{"compound": "VRh3 on AlN(000-1)", "method": "ML-r²SCAN", "specific interfacial energy [J m⁻²]": 2.23}